Machine-learning estimates, not calculations

α-quartz SiO2, Ga interstitial, q = +3 / estimated HSE06 / long-range migration barrier: 0.26 eV
HfZrO4 (Pc), La on Hf's site next to interstitial O, an ordered alloy / ML-predicted HSE06 / binding energy, neutral complex from neutral partners: 0.81 eV
zinc-blende AlAs, first-neighbour pair formed by a single Hf atom replacing Al and substitutional Li on the Al site / ML-predicted HSE06 / pair binding energy at total charge +1: 0.23 eV
wurtzite GaN, complex of Cl on the N site and Mo at a Ga site / ML-predicted HSE06 / binding energy (positive if they attract) (Cl_N(+2) + Mo_Ga(+1) → Cl_N–Mo_Ga(+3)): -0.77 eV
SiGe, ordered as zinc blende (the real alloy is random), B on the Ge sublattice in the first coordination shell of interstitial N / ML-estimated HSE06 / energy released by the reaction B_Ge(-1) + N_i(0) → B_Ge–N_i(-1): 0.58 eV
zircon-type HfSiO4, first-neighbour pair formed by the Nb_Si substitutional defect and a single Zn atom replacing Hf / ML-predicted HSE06 / fixed-charge binding energy (q = -3): -0.16 eV
monoclinic HfO2 (P21/c), S_O-Ni_i complex / surrogate HSE06 (remark: shallow levels aren't counted) / transition level above valence band (+4/+2): 1.53 eV
h-BN (P63/mmc), nearest-neighbour configuration of the N interstitial and the Nb-on-B substitution / ML-predicted HSE06 / complex binding energy for total charge -3: 3.04 eV
bixbyite scandium oxide, interstitial vanadium diffusion, charge state +5 / surrogate hybrid DFT (HSE06) / migration barrier: 2.04 eV
β-SiC, Cl_C substitution paired with a Mn atom at an interstitial site / surrogate HSE06 / stabilization energy of the pair in Cl_C(+2) + Mn_i(0) → Cl_C–Mn_i(+2): 0.69 eV
α-Al2O3, Be on Al's site next to C on O's site / ML-HSE06 (remark: shallow levels aren't counted) / E(+3/+2) − E_VBM: 2.6 eV
rock-salt MgO, nearest-neighbour configuration of interstitial Co and one Sn atom in place of a host Mg atom / surrogate HSE06 (remark: shallow levels aren't counted) / charge transition level (+4/+3) below the conduction band minimum: 4.36 eV
germanium, nearest-neighbour pair of a single Ca atom replacing Ge and Cr at an interstitial site / surrogate HSE06 / charge-neutral pair binding energy: 1.93 eV
zinc-blende InP, N replacing a P atom beside an As atom occupying an In site / ML-estimated HSE06 / fixed-charge binding energy (q = +1): 0.28 eV
monoclinic ZrO2, Na interstitial next to the Fe interstitial / ML-predicted HSE06 / binding energy (positive if they attract) (Fermi level at the conduction band's bottom): 0.45 eV
wurtzite ZnO, Ga on Zn's site next to Sn on Zn's site / estimated HSE06 / association energy for Ga_Zn(+1) + Sn_Zn(+1) → Ga_Zn–Sn_Zn(+2): -0.49 eV